Rough figures, taken from calculations and perturbed at random

h-boron nitride, substitutional Be impurity at the B site adjacent to a substitutional Mg impurity at the B site | approximate DFT-HSE06 (remark: Be_B–Mg_B(-1) has rearranged away from the named sites; Be_B–Mg_B(-2) has rearranged away from the named sites) | (-/2-) charge transition level above the VBM: 2.44 eV
hafnium dioxide (HfO<sub>2</sub>) [Pca2<sub>1</sub>], substitutional Mg impurity at the Hf site adjacent to a substitutional Ti impurity at the Hf site | approximate DFT-HSE06 (remark: Mg_Hf–Ti_Hf(-4) may not be converged) | (3-/4-) charge transition level above the VBM: 5.87 eV